According to an ML model of the study of a defect (r²SCAN, against HSE06's band edges, with one trapped carrier's self-interaction removed), interstitial H in BaSr2BiBr3 in P4/mmm (remark: further charges may be stable) has a defect's formation energy in mid-gap, under the growth that favours it of 1.04 eV. According to ML-HSE06+D3, orthorhombic NaSi2N3 in Cmc21 has an estimated band gap of 5.88 eV. At the ML-RPBE level, the cubic TiMo2In2Si2 (211) surface in Pm-3m shows an adsorption energy of COOH by RPBE of -1.15 eV. At the ML-r²SCAN+rVV10 level, MoB2(01−12) (rhombohedral MoB2 structure) covered by Pt(111) (remark: this method failed a lab check) shows a work of separation of 4.16 J/m².